{"formula": "monoclinic Y9MgZn8In4Sn2", "sg": "C2/m, monoclinic", "xc": "ML-r²SCAN", "shear modulus [GPa]": 45.8}
{"formula": "orthorhombic Na3VO4", "sg": "Pnma, orthorhombic", "xc": "ML-r²SCAN", "shear modulus [GPa]": 21.3}